Estimates for ideal, clean interfaces

When Mn2Au(001) covered by HfSi(001) is calculated with ML-r2SCAN+rVV10, the ideal work of separation is 3.1 J/m².
We ran ML-r2SCAN+rVV10 on ThIr5(0001) covered by Ti(0001) and found that its ideal work of separation is 6.8 J/m².
When CaPtO3(010) covered by 6H SiC(10-10) is calculated with ML-r2SCAN+rVV10, the ideal work of separation is 3.3 J/m².
When Ti6Ge5(010) covered by ZrSi2(010) is calculated with ML-r2SCAN+rVV10, the ideal work of separation is 3.2 J/m².
We ran ML-r2SCAN+rVV10 on Ca4Sb2O(001) covered by BaZrO3(100) and found that its ideal work of separation is 0.9 J/m².
We ran ML-r2SCAN+rVV10 on NdSe(100) covered by CoSi(110) and found that its ideal work of separation is 2 J/m².
When WC(11-20) covered by Pd3S(001) is calculated with ML-r2SCAN+rVV10, the ideal work of separation is 3.4 J/m².
We ran ML-r2SCAN+rVV10 on P63/mmc Cd(0001) on P2/c GdTaO4(001) (remark: this method failed a lab check: work of separation) and found that its ideal work of separation is 0.5 J/m².